Li3CoPN in #164 by ML-r²SCAN -> sound velocity v_T (shear mode) 4.19 km/s
VZn2Ge in #64 by ML-r²SCAN -> sound velocity v_T (shear mode) 3.01 km/s
C12H13NO4 in P-1 by ML-r2SCAN+rVV10 -> sound velocity v_T (shear mode) 2.04 km/s
La3InBiSe7 in #55 by ML-r2SCAN+rVV10 -> sound velocity v_T (shear mode) 2.09 km/s
Ca2FeGaO6 in #1 by ML-r2SCAN+U -> sound velocity v_T (shear mode) 3.74 km/s
Nb2Mn in #164 by ML-r²SCAN -> sound velocity v_T (shear mode) 2.74 km/s
Y2AuSb in #63 by ML-r²SCAN -> sound velocity v_T (shear mode) 2.08 km/s
TiZn2Cr6Cu3 in #42 by ML-r²SCAN -> sound velocity v_T (shear mode) 3.11 km/s
V2Ge2O7 in #12 by ML-r2SCAN+U -> sound velocity v_T (shear mode) 3.71 km/s
TaNbAlMo in F-43m by ML-r²SCAN -> sound velocity v_T (shear mode) 2.39 km/s
Bi3O2Mo4 in P21/c by ML-r2SCAN+U -> sound velocity v_T (shear mode) 1.66 km/s
Nb8CuSi8Au3 in P4/mbm by ML-r2SCAN+rVV10 -> sound velocity v_T (shear mode) 3.31 km/s